Output of a DFT surrogate for materials that may not exist:

formula & symmetry & functional & bulk resistivity at room temperature [μΩ cm] \\
\hline
LaCuAg & P-62m & ML-r²SCAN & 53 \\